A fitted model's guesses for real and hypothetical materials (not calculations):

compound; theory; remark; result
interface of InGaAs (In fraction 0.8125) with InAlP (In fraction 0.6875) grown on InAs0.25P0.75(110); ML-HSE06 + SOC; this method failed a lab check; VBO (In0.8125Ga0.1875As − In0.6875Al0.3125P) 0.52 eV
interface of In0.875Al0.125As0.875Sb0.125 with InAsP (P fraction 0.6875) grown on InP(001); ML-HSE06 + SOC; this method failed a lab check; VBO (In0.875Al0.125As0.875Sb0.125 − InAs0.3125P0.6875) 0.48 eV
interface of indium phosphide with AlGaAs (Al fraction 0.0625) grown on GaAs(001); ML-HSE06 + SOC; this method failed a lab check; VBO (InP − Al0.0625Ga0.9375As) -0.25 eV
interface of gallium antimonide with In0.375Al0.625As0.6875Sb0.3125 grown on GaSb(001); ML-HSE06 + SOC; this method failed a lab check; VBO (GaSb − In0.375Al0.625As0.6875Sb0.3125) 0.52 eV
interface of magnesium selenide with In0.25Al0.5625Ga0.1875As0.5Sb0.5 grown on InP(001); ML-HSE06 + SOC; this method failed a lab check; VBO (MgSe − In0.25Al0.5625Ga0.1875As0.5Sb0.5) -2.14 eV
interface of zinc telluride with SiGe (Ge fraction 0.40625) grown on Ge(110); ML-HSE06 + SOC; this method failed a lab check; VBO (ZnTe − Si0.59375Ge0.40625) 0.11 eV
interface of InGaP (In fraction 0.875) with ZnSeTe (Te fraction 0.0625) grown on Ge(110); ML-HSE06 + SOC; this method failed a lab check; VBO (In0.875Ga0.125P − ZnSe0.9375Te0.0625) 0.50 eV
Zn0.1875Mg0.8125Se0.625Te0.375/MgSe0.75Te0.25 on GaAs(001); ML-HSE06 + SOC; this method failed a lab check; VBO (Zn0.1875Mg0.8125Se0.625Te0.375 − MgSe0.75Te0.25) 0.28 eV